Estimates, from a fitted model

# ML-estimated formation energy [eV/at.]; ML-estimated Debye temperature [K]; ML-estimated volume modulus [GPa]; ML-estimated Young's modulus [GPa]
Ba16Te7 | -1.31 142 22.4 31.3
Br3HgK | -1.17 126 17.2 20.2
RuAg | 0.38 310 176 181
KTlS | -0.82 143 17.5 22.1
Ba3.4Sr0.6Sb2O | -1.69 187 37.4 53
V5As3 | -0.56 405 140 193
K2GeCl6 | -1.63 190 14.6 18.3
phosphorus trihydride | 0.02 235 4.73 9.9
S2O7 [Fd-3m, No. 227] | -0.91 251 11.7 21.4
CaAs2 | -0.77 288 45.9 70
Mn2Co | -0.12 437 131 210
ReSn4 | -0.02 231 80 108
Rb2CuO2 [P2_1/c, No. 14] | -1.22 219 35.5 38.6
Zn2S3 | -0.71 323 61 77
Ge2Pb | 0.12 212 56 64
LuSbO4 | -2.67 407 171 185
Eu2C(NBr)2 | -1.56 190 34.7 39.9
TcSb | -0.12 292 121 177
TlPt2 [Pnma] | -0.14 186 164 119
Cl6K2Ni | -1.42 193 16.0 19.8
RbCuRe3O12 | -1.65 221 30.7 39.2
bismuth selenochloride | -0.67 149 30.0 32.3
MoSe3 | -0.49 208 35.5 53
Rb3FeF6 | -2.89 262 36.1 38.7